# A fitted model's guesses for known or invented materials (not calculations)

ErBi2O4At (P4/mmm), (001) surface, from the bulk band edges by ML-DFT-HSE06 (remark: 4f levels left out) → ionisation energy 6.5 eV
RbZn2AlTe4 (I-42m) by ML-HSE06, on the structure from r2SCANh → ion-clamped dielectric constant from the HSE06 hybrid functional 6.3
Ca2TiWO6 (P-1), at 300 K by ML-r2SCAN+U → monoisotopic lattice thermal conductivity 6 W/mK
monoclinic La4CoSn (C2/m), (20-1) surface by ML-DFT-r2SCAN → work function Φ 2.8 eV
trigonal PbZr5O12 (P-31m) by ML-DFT-r2SCAN → predicted VBM–CBM gap 2.2 eV
NbV2FeAsO11 (P63) by ML-r2SCAN+rVV10 → shear modulus of elasticity 44 GPa
monolayer Sb2Te3 in contact with Sc(10-10) by ML-r2SCAN+rVV10 with HSE06 band edges (remark: this method failed a lab check) → electron barrier height 0.0 eV
LaPd3(111)/BeTe(100), fit 2 by ML-r2SCAN+rVV10 (remark: this method failed a lab check) → work per unit area to separate the interface into two free surfaces 1.7 J m⁻²
CuAl(10-1)/TlInS2(0001) by ML-r2SCAN+rVV10 (remark: this method failed a lab check) → work per unit area to separate the interface into two free surfaces 0.7 J m⁻²
monoclinic KTlBiF6 (Pc), (011) surface, from the bulk band edges by ML-DFT-r2SCAN → ionisation energy 6.7 eV
CrSi/GaN(0001) Schottky contact by ML-DFT-r2SCAN → interfacial energy 2.0 J m⁻²
cubic Li3IrPd4Cd4La4 (Fm-3m) by ML-rev-vdW-DF2 → predicted VBM–CBM gap 0.0 eV
AgInSe2 (I-42d), Ti on In's site, in the growth that favours it most by ML-r2SCAN+rVV10 with HSE06 band edges (remark: further charges may be stable) → formation energy ΔEf with the Fermi level at the center of the bandgap 0.7 eV
Al3Sc(111) on TiO2-ended SrTiO3(001) (cubic perovskite structure) by ML-r2SCAN+rVV10 (remark: this method failed a lab check) → reversible work per unit area to separate the interface into two free surfaces 1.5 J m⁻²
cubic Mn3Nb2VFe3Mo3 (F-43m) by ML-DFT-r2SCAN → predicted VBM–CBM gap 0.0 eV
Mn6Ni16Si7 G-phase by ML-DFT-r2SCAN → predicted VBM–CBM gap 0.0 eV